Recall: the ML-estimated static dielectric constant of Cs$_{11}$VBr$_{2}$O$_{6}$ is 10.